Predictions of a model fitted to DFT for materials that may not exist (not calculations):

[ML-r2SCAN with HSE06 band edges] LaRh3 on SiGe(001) (remark: this method failed a lab check): electron injection barrier = 0.68 eV
[ML-r2SCAN+rVV10] VSe₂/1L GaTe contact: ideal work of separation (unrelaxed) = 0.26 J m-2
[ML-r2SCAN+rVV10] bilayer Ta₃BrCl₇ (remark: this method failed a lab check): energy per unit area required to separate the layers = 0.237 J m-2
[ML-r2SCAN+rVV10 with HSE06 band edges] interface between Ir(111) and Si₂N₂O(010) (sinoite structure): electron injection barrier = 4.55 eV